Predictions of a model fitted to DFT for real and hypothetical materials

When Cr4PS3 (Cmmm) is calculated with ML-r2SCAN, the K is 87 GPa.
When InAlVF6 (P312) is calculated with ML-r2SCAN+U, the K is 37 GPa.